Estimates, from a fitted model

Columns: ML-estimated C44 [GPa]; ML-estimated modulus of elasticity [GPa]; ML-estimated enthalpy of formation ΔH_f [eV atom⁻¹]
ErSc₆Ga₃SF₂₈: 24.5 96 -3.8
Cu₀.₈₇Au₀.₁₃: 70 132 -0.03
EuAg₄Se₃: 17.1 45.5 -0.66
Mg₀.₉₉Mn₀.₀₁O₂H₂: 21.8 88 -1.9
SrAgF₃: 17.9 57 -2.9